Estimated by a model fitted to DFT

| formula | symmetry | system | method | result |
|---|---|---|---|---|
| polar orthorhombic HfO2 | - | Nb atom occupying a Hf site beside Li in place of one Hf atom | surrogate HSE06 | stabilization energy of the pair in Li_Hf(-3) + Nb_Hf(+1) → Li_Hf–Nb_Hf(-2) 0.86 eV |
| wurtzite GaN | P63mc | Ni atom occupying a Ga site beside a Ge atom occupying a Ga site | ML-predicted HSE06 | fixed-charge binding energy for Ge_Ga(+1) + Ni_Ga(-1) → Ge_Ga–Ni_Ga(0) 0.42 eV |
| α-Al2O3 | - | Si at a site normally held by Al next to S at a site normally held by O | ML-predicted HSE06 | fixed-charge binding energy for S_O(0) + Si_Al(-3) → S_O–Si_Al(-3) 1.15 eV |
| β-Ga2O3 | C2/m | O interstitial complexed with a vanadium interstitial defect | ML-hybrid DFT (HSE06) | binding energy (positive = bound) for O_{i}′′ + vanadium_{i}^•• -> (O_{i}-vanadium_{i})^× 2.54 eV |
| wurtzite AlN | P63mc | Ag on Al's site next to Hf on Al's site | estimated HSE06 | energy gain upon Ag_Al(0) + Hf_Al(+1) → Ag_Al–Hf_Al(+1) 0.29 eV |
| α-quartz GeO2 | - | Mg at a Ge site next to Sn replacing a Ge atom | ML-estimated HSE06 | E_B (neutral) 0.54 eV |
| monoclinic ZrO2 | - | manganese at a zirconium site paired with a zirconium vacancy | surrogate HSE06 | pair binding energy (Mn_Zr(-1) + v_Zr(-1) → Mn_Zr–v_Zr(-2)) 0.67 eV |
| 4H-SiC | - | F-on-C substitution in the first coordination shell of a single Ga atom replacing C | ML-HSE06 | energy released by the reaction F_C(+1) + Ga_C(0) → F_C–Ga_C(+1) 1.83 eV |
| diamond cubic Si | Fd-3m | Cr interstitial next to the O interstitial | estimated HSE06 | complex binding energy with E_F at the conduction band's bottom 0.55 eV |
| α-quartz SiO2 | - | F_i interstitial beside sulfur on the oxygen site | surrogate HSE06 | binding energy (positive if they attract) (S_O(+2) + F_i(+1) → S_O–F_i(+3)) 2.83 eV |
| diamond | - | V_C-Co_i pair | ML-predicted HSE06 | equilibrium binding energy at mid-gap 5.59 eV |